# Estimates from a network trained on simulations for materials that may not exist

[ML-r²SCAN] Ca2Rh3Si(0001) surface (R-3m, #166): OOH adsorption energy (r2SCAN) = 1.94 eV
[ML-r²SCAN] W6MoFeSi16 (Pmma), (001) surface: OOH adsorption energy (r2SCAN) = 2.83 eV